Estimates, from a fitted model

ML-estimated heat of formation [eV/atom]
EuAl2F8: -3.95
Ta3Ge2: -0.39
Pt4Y3: -1.17
R-3m CrRbO2: -2.09
Bi5RbS8: -0.46
HoSeBr: -2.14
C4Se15: 0.23
Ca2H8IrO8: -1.52